Formula & Functional & Unrelaxed work of separation [J/m²] \\
\hline
1L ZrS2 in contact with Cu(110) & ML-r2SCAN+rVV10 & 1.3 \\
1L PdSe2 in contact with CoSi2(111) & ML-r2SCAN+rVV10 & 2.1 \\